Estimates for ideal, clean interfaces

With ML-estimated r2SCAN+rVV10, we obtain for a lithium fluoride (100)/rhodium(III) sulfide (100) junction a work per unit area to separate the interface into two free surfaces of 0.3 J/m^2.